Estimates, from a fitted model

For each compound: ML-estimated bandgap [electron-volts]; ML-estimated linear thermal expansion coefficient [10⁻⁶ K⁻¹]
Ga1.61Cu0.39Se2.5, 1.78, 9.7
Li2PdS3, 1.38, 19.7
Rb2LuGe4O10F, 5.07, 10.2
B4C0.97N0.03, 1.72, 4.0
Zn0.986Te0.6946Se0.0604Sb0.259, 1.58, 8.7
Ce0.31La0.69O1.9, 3.19, 10.6
Mg2CrSb2S2, 0.79, 14.1
TeSbS, 0.96, 17.6